ML-r²SCAN+rVV10 predicts that NaLaGeSe$_{4}$ (Cm) has a predicted bandgap of 1.79 eV.
ML-HSE06 with spin–orbit coupling gives the interface of AlSb with Al$_{x}$Ga$_{1-x}$Sb (x = 0.4375), strained to ZnTe (001) (remark: this method failed a lab check) an E$_{c}$(second layer) - E$_{c}$(first layer) of -0.02 eV.